Rough figures, taken from calculations and perturbed at random

[approximate HSE06] hafnon, HfSiO4, vacancy left by a missing O atom next to substitutional Ti on the Hf site (remark: some electrons of Ti_Hf–v_O(-3) may be the host's own): thermodynamic -2/-3 level above the valence band = 6.73 eV
[approximate HSE06] 4H-SiC (space group P63mc), B on Si's site next to P on C's site (remark: B_Si–P_C(+1) can rearrange into a lower defect; B_Si–P_C(0) can rearrange into a lower defect; at or just beyond a band edge in HSE06): energy of the +1/0 transition above the valence band top = -0.22 eV
[approximate HSE06] monoclinic ZrO2, 1NN complex of the Ta-on-Zr substitution with a vacant Zr site (remark: the host may rearrange around Ta_Zr–v_Zr(0)): 0/-3 thermodynamic level (from VBM) = 1.72 eV
[approximate HSE06] ZnTe (space group F-43m), nearest-neighbour pair of a vacancy left by a missing Zn atom and the Zn vacancy (remark: v_Zn–v_Zn can rearrange into a lower defect): ε(-2/-3) − E_V = 1.56 eV
[approximate HSE06] alpha-Al2O3 (space group R-3c), Cl-on-O substitution directly beside a single O vacancy: ε(+1/0) above the valence band maximum = 7.03 eV
[approximate HSE06] α-quartz SiO2, Al on Si's site next to C on O's site (remark: Al_Si–C_O(0) has rearranged away from the named sites): +1/0 ionization level above the VBM = 3.48 eV
[approximate HSE06] germanium, Ga on Ge's site next to interstitial O (remark: at or just beyond a band edge in HSE06): (+1/-1) level measured from the valence band maximum = -0.13 eV
[approximate HSE06] 2H-AlN, Ti at a site normally held by Al immediately neighbouring Li occupying one Al site: (-1/-2) level measured from the valence band maximum = 4.81 eV
[approximate HSE06] rutile SnO2, N_O-N_O complex: energy of the -1/-2 transition above the valence band top = 3.03 eV
[approximate HSE06] B4 ZnO, Cu on Zn's site next to Li on Zn's site: 0/-1 level, VBM-referenced = 1.05 eV
[approximate HSE06] alpha-GaN, Sc on the Ga site beside Mn replacing a Ga atom: E(0/-1) − E_VBM = 1.8 eV
[approximate HSE06] bixbyite Y2O3, Ge_Y-O_i complex (remark: the host may rearrange around Ge_Y–O_i(+3)): transition level above valence band (+3/+2) = 0.75 eV